compound	method	remark	static dielectric constant
amorphous yttrium aluminum hafnium zirconium oxide (Y$_{0.46}$Al$_{0.23}$Hf$_{0.17}$Zr$_{0.14}$O$_{1.655}$)	ML-r²SCAN	a learned potential made the glass	17.6
amorphous silicon hafnium lanthanum oxide (Si$_{0.62}$Hf$_{0.19}$La$_{0.19}$O$_{1.905}$)	ML-r²SCAN	a learned potential made the glass	9.2